Rough figures, taken from calculations and perturbed at random

crystal & space group & case & theory & 0/-1 level relative to the VBM [eV] \\
\hline
monoclinic HfO2 & P21/c & interstitial Cu and a single Ba atom replacing Hf on neighbouring sites & approximate HSE06 & 2.98 \\